Surrogate-model predictions for materials that may not exist:

According to ML-r²SCAN, Zr2HfMgN4 (P2/m, no. 10) has a shear modulus G of 171 GPa.

At the ML-r2SCAN+rVV10 level, Pt(111) on N-ended Ta2N(−12−11) (ε-Fe2N structure) (remark: this method failed a lab check) shows a separation work of 4.2 J m-2.

At the ML-r²SCAN level, AlGaAs2(001) contacted by PdCoO2 shows an interface energy of -3.3 J m-2.

At the ML-HSE06 level, ZnBaSbF7 (P21/c, no. 14) shows a predicted band-gap energy of 5.9 eV.

According to ML-HSE06, the point defect V(O) in Zr9LaO20 (P1, no. 1) (remark: further charges may be stable) has a (+/0) charge transition level above the VBM of 1.9 eV.

According to ML-r2SCAN+rVV10 with HSE06 band edges, I4/m Ga2Te5(100) with a P63/mmc Zr(10-10) overlayer (remark: this method failed a lab check) has an n-type SBH of 0.9 eV.

At the ML-r2SCAN+rVV10 level, CuTiO5Te (P212121, no. 19) shows an effective mass of electrons of 8 m0.

At the ML-r2SCAN+rVV10 level, a dilute Ga solute in C (P63/mmc, no. 194) shows an enthalpy of solution from the pure element of 6.9 eV.

At the ML-r2SCAN+rVV10 level, glassy Sn0.47Al0.26Si0.17In0.1O1.82 (remark: a learned potential made the glass) shows a modulus of elasticity of 121 GPa.

According to ML-r²SCAN, the (101) surface of Ba4Pt3Co (Pm) has a specific surface energy of 0.5 J m-2.

At the ML-r²SCAN level, Al2GaSb3 (Cc, no. 9) shows an incompressibility of 56 GPa.

According to ML-r²SCAN, the (101) facet of InPd4Mg5 (P4/mmm, no. 123) has a work function φ of 3.8 eV.

At the ML model of a dielectric-dependent hybrid + spin-orbit coupling level, the interface of Sr0.5Pb0.5Zr0.75Ti0.25O3 with YInO3, pseudomorphic on SrSnO3(001) (remark: this method failed a lab check) shows a valence band discontinuity ΔEv (positive if higher in Sr0.5Pb0.5Zr0.75Ti0.25O3) of 0.7 eV.

At the ML-r2SCAN+rVV10 level, glassy aluminum silicon oxynitride (Si/(Al+Si) = 0.45, N/(N+O) = 0.29) (remark: a learned potential made the glass) shows a material density of 2.9 g/cm3.

At the ML-r²SCAN level, a dilute Mg solute in Ta (Im-3m) shows an enthalpy of solution from the pure element of 1.2 eV.

According to ML-r2SCAN on a learned potential's paths, diffusion of interstitial sulfur in Zn3Tl2K2S5 (Cmcm, no. 63) (path: the easiest) has a barrier height for migration of 0.7 eV.